Surrogate-model predictions

Crystal, Theory, Remark, Result
I41/amd MoB(001) on P4/nmm PaAs2(001), ML-estimated r2SCAN+rVV10, -, work per unit area to separate the interface into two free surfaces 2.32 J/m2
interface between Ta(110) and NiGe(210), ML-estimated r2SCAN+rVV10, "this method has passed no lab check, and failed one on pairs that react", reversible work per unit area to separate the interface into two free surfaces 3.56 J/m2
InTe(111) grown on SrZnO2(001), ML-estimated r2SCAN+rVV10, this method failed a lab check: work of separation, work per unit area to separate the interface into two free surfaces 0.79 J/m2
Fd-3m CoAl2O4(110) on Fm-3m Rb2S(110), ML-estimated r2SCAN+rVV10, -, work per unit area to separate the interface into two free surfaces 1.14 J/m2
MoC(10-10) grown on Zr3Al3C5(0001), ML-estimated r2SCAN+rVV10, -, work per unit area to separate the interface into two free surfaces 3.81 J/m2
Fm-3m Ir(100) on Fm-3m KBr(110), ML-estimated r2SCAN+rVV10, this method failed a lab check: work of separation, work per unit area to separate the interface into two free surfaces 0.65 J/m2
Ta2B(001) grown on BaWO4(001), ML-estimated r2SCAN+rVV10, this method failed a lab check: work of separation, work per unit area to separate the interface into two free surfaces 1.35 J/m2
Ni2In3(01-11) grown on K(110), ML-estimated r2SCAN+rVV10, -, work per unit area to separate the interface into two free surfaces 1 J/m2
Co2MnGe(100) grown on NaF(100), ML-estimated r2SCAN+rVV10, this method failed a lab check: work of separation, work per unit area to separate the interface into two free surfaces 0.61 J/m2
C2/c Pd5B2(201) on P63/mmc V2GaC(0001), ML-estimated r2SCAN+rVV10, -, work per unit area to separate the interface into two free surfaces 4.61 J/m2
Pd3Te2(010) grown on GaP(110), ML-estimated r2SCAN+rVV10, this method failed a lab check: work of separation, work per unit area to separate the interface into two free surfaces 1.07 J/m2
interface between Sr(111) and NaF(001), ML-estimated r2SCAN+rVV10, this method failed a lab check: a work of adhesion's change between two substrates, reversible work per unit area to separate the interface into two free surfaces 0.27 J/m2
Pm-3m Pd3Sn(111) on Fm-3m Co2MnGa(100), ML-estimated r2SCAN+rVV10, -, work per unit area to separate the interface into two free surfaces 3.69 J/m2
NbB2(10-11) grown on YF3(010), ML-estimated r2SCAN+rVV10, this method failed a lab check: work of separation, work per unit area to separate the interface into two free surfaces 0.63 J/m2
Cs2HgO2(110) grown on Cs2O(10-14), ML-estimated r2SCAN+rVV10, -, work per unit area to separate the interface into two free surfaces 0.38 J/m2
LiPd(10-10) grown on CaTi2O4(021), ML-estimated r2SCAN+rVV10, -, work per unit area to separate the interface into two free surfaces 3.11 J/m2
Ag3Sn(001) grown on HoTl(100), ML-estimated r2SCAN+rVV10, -, work per unit area to separate the interface into two free surfaces 2.3 J/m2
interface between Ga(010) and diamond-structured C(001), ML-estimated r2SCAN+rVV10, this method failed its lab check, reversible work per unit area to separate the interface into two free surfaces 2.34 J/m2
ZrSiO4(100) grown on Ag2SiS3(10-1), ML-estimated r2SCAN+rVV10, -, work per unit area to separate the interface into two free surfaces 0.33 J/m2
orthorhombic BaTiO3(010) grown on Sr3Ti2O7(001), ML-estimated r2SCAN+rVV10, -, work per unit area to separate the interface into two free surfaces 0.73 J/m2
Pt2Si3(0001) grown on Ag2SiS3(10-1), ML-estimated r2SCAN+rVV10, this method failed a lab check: work of separation, work per unit area to separate the interface into two free surfaces 0.97 J/m2
MgAg(110) grown on ZrC(100), ML-estimated r2SCAN+rVV10, -, work per unit area to separate the interface into two free surfaces 1.61 J/m2
Nb3Sn(100) grown on HfSi(210), ML-estimated r2SCAN+rVV10, -, work per unit area to separate the interface into two free surfaces 3.61 J/m2
interface between RuAl(110) and MgCO3(10−14), ML-estimated r2SCAN+rVV10, this method failed a lab check: a work of adhesion's change between two substrates, reversible work per unit area to separate the interface into two free surfaces 0.56 J/m2